Estimates, from a fitted model

# ML-estimated bulk modulus [gigapascals]; ML-estimated volume per atom [Å³]; ML-estimated energy of formation [eV/at.]; ML-estimated highest phonon frequency [cm-1]
CoFe₂GeF₁₂ is 31.0 12.8 -2.51 680
Cu₂BaK₄ClF₉ is 36.3 17.1 -2.75 540
Ba₃Br₆O₉Pb₆Tm₂ is 35.0 23 -2.18 570
MnLiH₂N₃O₇ is 26.8 10.9 -0.82 2200
Tb₅S₇ is 89 22 -2.36 330
CdCoLiGe is 99 14.4 -0.21 410
Mn₀.₂Cr₀.₈RuSe₄ (I4₁md) is 77 19.6 -0.53 320
AlVO4 is 120 11.5 -2.80 1000
RuBa₂ is 20.7 38 0.07 200
ReFeSr₂O₆ is 174 12.3 -2.42 720
LaNdHClO2 is 75 16.8 -3.01 1000
Mg0.7Fe2.3O4 is 190 10.4 -1.99 690
HfPbF₆ is 57 13.6 -3.37 560
SnFe₃Be₂P₂O₁₂ is 113 11.2 -2.30 1200
Fe₂B₃ is 246 7.8 -0.27 900
Re₂GaC is 255 12.7 -0.02 660
Au₅₀N₂ (P4̄n2) is 155 17.0 0.11 210
ordered Ga₀.₅Al₀.₅Ni is 161 12.0 -0.56 300
AgInMn₂Ge₂ is 68 17.9 -0.09 250
WAl is 207 15.2 -0.12 390
Ce₂N₃ is 136 15.3 -1.61 680
Co₁₁ZnO₁₆ (Fd3̄m) is 234 9.3 -1.38 690
Fe₀.₂₁Ba₁.₇₉NiO₄ is 97 15.0 -2.20 690
Ge₃Pd₂N is 127 15.1 -0.23 490
Cs2Ni(H2P2O7)2·2H2O is 26.8 12.8 -1.89 2600
CaMn₂N is 90 14.6 -0.66 540
Ho0.98Tb0.02 is 41.2 31 -0.08 130
Zn₀.₉₅Fe₀.₀₅Ga₂O₄ is 201 10.4 -2.16 710
LiYH4 is 51 9.4 -0.58 1400
CoInS₃ is 58 19.2 -0.60 370
GaCu₂DyNd is 71 21 -0.45 200
CuRbF₃ is 48.5 14.4 -2.39 490